# Approximate values from a learned model

Calculations on a GaSb/GaP heterostructure (substrate: AlSb(001)) with ML-HSE06 with spin–orbit coupling (remark: this method failed a lab check) yield a conduction-band edge of GaP above that of GaSb of -0.58 eV.
With ML-r2SCAN, we obtain for the neutral O vacancy (V$_{O}$) in BaRuO$_3$ (P6$_3$/mmc) (oxygen chemical potential at its upper limit) an E$_{form}$ of 3.39 eV.
With ML-r2SCAN+rVV10 with HSE06 band edges, we obtain for CuAu(101)/YTaO$_4$($\bar{1}$11) a Schottky barrier height for electrons of 2.03 eV.
Calculations on double-layer VRuTe$_4$ with ML-r2SCAN+rVV10 (remark: this method failed a lab check) yield an interfacial work of separation of 0.383 J m⁻².
With ML-r2SCAN+U, we obtain for NaCr2AsO8 (Cm) a formation energy per atom of -1.69 eV/atom.
With ML-r2SCAN, we obtain for Cr-doped Ru at 600 K a Gibbs energy of GB segregation of -0.18 eV.
With ML-r2SCAN, we obtain for the (1 5 0) Nb$_4$SnBi$_3$C$_5$Se$_2$ surface (Cmm2) a DFT-r2SCAN adsorption energy of atomic fluorine of -1.36 eV.
With ML-r2SCAN+rVV10, we obtain for Si$_{24}$H$_{36}$P$_2$O$_6$ (P$\bar{1}$) a hole effective mass of 4.5 m_e.
Calculations on rhombohedral GaF$_3$(0001) contacted by hexagonal Ni$_3$N(0001) with ML-r2SCAN+rVV10 with HSE06 band edges (remark: this method failed a lab check) yield a Schottky barrier height for electrons of 2.22 eV.
With an ML model of the study of a defect (r2SCAN, against HSE06's band edges), we obtain for Pd substituting for In (Pd$_{In}$) in orthorhombic AgInS$_2$ (remark: further charges may be stable) a defect formation energy E$_f$ (E$_F$ at midgap, most favorable chemical potentials) of 1.68 eV.
Calculations on Sr$_2$MgSi$_2$O$_7$ (P2$_1$/c) with ML-r2SCAN yield a high-frequency relative permittivity of 2.73.
Calculations on a Si/Zn$_{0.375}$Cd$_{0.3125}$Mg$_{0.3125}$Se heterostructure (substrate: Zn$_{0.125}$Cd$_{0.875}$Se(001)) with ML-HSE06 with spin–orbit coupling (remark: this method failed a lab check) yield a conduction-band edge of Zn$_{0.375}$Cd$_{0.3125}$Mg$_{0.3125}$Se above that of Si of 0.61 eV.